Formula & Symmetry & Functional & Remark & Highest-frequency Γ mode without LO–TO splitting [cm-1] \\
\hline
CaGeS3 & Cmce & ML-r2SCAN+rVV10 & without LO-TO splitting & 454 \\
monoclinic copper chromite (CuCr$_2$O$_4$) & #10 & ML-r2SCAN+U & without LO-TO splitting & 670 \\
Mg3Ge3Sb4Se12 & C2/m & ML-r2SCANh & without LO-TO splitting & 260 \\
tetragonal Rh$_3$Ba$_4$ & #119 & ML-r²SCAN & without LO-TO splitting & 159 \\
trigonal CuSbTeSe & #156 & ML-r2SCAN+rVV10 & without LO-TO splitting & 196 \\
Mg2N3 & C2/m & ML-r²SCAN & without LO-TO splitting & 1695 \\
Dy2Hf2O7 & C2/m & ML-r²SCAN & without LO-TO splitting & 857 \\
triclinic Mg$_2$Li$_3$SbS$_2$O$_4$ & #2 & ML-PBEsol+U & without LO-TO splitting & 664 \\
Fr2KBi2I17 & Cmm2 & ML-r2SCAN+rVV10 & without LO-TO splitting & 164 \\
trigonal Mn$_2$CaBa$_4$TeO$_{12}$ & #164 & ML-r2SCAN+U & without LO-TO splitting & 784 \\
Na2MgHgF6 & P21/c & ML-r2SCAN+U & without LO-TO splitting & 494 \\
tetragonal SnCdCu$_2$Te$_4$ & #111 & ML-r2SCAN+rVV10 & without LO-TO splitting & 189 \\
Cs3K(SeO3)2 & P-3m1 & ML-r²SCAN & without LO-TO splitting & 814 \\
trigonal FeOF$_3$ & #156 & ML-r2SCAN+U & without LO-TO splitting & 1557 \\
MgGe7O8 & C222 & ML-r²SCAN & without LO-TO splitting & 707 \\
orthorhombic UAgRbSe$_3$ & #63 & ML-r2SCAN+rVV10 & without LO-TO splitting & 196 \\